Sr₈Zn₃In₄N₅ [Immm], neutral Zn vacancy, Zn-rich limit
functional: ML-r²SCAN
E_form: 1.35 eV

Sc₂TiB₅ [Cmcm], neutral B vacancy, B-rich limit
functional: ML-r²SCAN
E_form: 2.88 eV

Ba₃CaMgAl₂O₈ [P1̄], neutral O vacancy, O-rich limit
functional: ML-r²SCAN
E_form: 6.39 eV

Sc₄CaPd₅ [P4/mmm], neutral Pd vacancy, Pd-rich limit
functional: ML-r²SCAN
E_form: 1.90 eV